# Values estimated by a neural network for possibly hypothetical materials (not calculations)

1. Fe(110)/ML MoTe2: ML-r2SCAN+rVV10 ideal work of separation (unrelaxed) 1.4 J m-2
2. HfSiS/ML GeSe: ML-r2SCAN+rVV10 ideal work of separation (unrelaxed) 0.4 J m-2
3. ZrTe2/ML Sb2Te3: ML-r2SCAN+rVV10 ideal work of separation (unrelaxed) 0.3 J m-2
4. monolayer ZrS3 on AuIn2(111): ML-r2SCAN+rVV10 ideal work of separation (unrelaxed) 0.4 J m-2
5. W(110)/ML Bi2Te3: ML-r2SCAN+rVV10 ideal work of separation (unrelaxed) 3.3 J m-2
6. TaN(100)/ML PbI2: ML-r2SCAN+rVV10 ideal work of separation (unrelaxed) 1.7 J m-2
7. Rh(100)/ML SnSe2: ML-r2SCAN+rVV10 ideal work of separation (unrelaxed) 5.2 J m-2
8. TiC(100)/ML PdS2: ML-r2SCAN+rVV10 ideal work of separation (unrelaxed) 0.6 J m-2
9. monolayer WSSe (S side down) on NiAl(110): ML-r2SCAN+rVV10 ideal work of separation (unrelaxed) 0.7 J m-2
10. In(101)/ML WSSe (S side down): ML-r2SCAN+rVV10 ideal work of separation (unrelaxed) 0.4 J m-2
11. Ni(111)/ML ZrSe2: ML-r2SCAN+rVV10 ideal work of separation (unrelaxed) 1.3 J m-2
12. monolayer MoTe2 on Au(110): ML-r2SCAN+rVV10 ideal work of separation (unrelaxed) 0.9 J m-2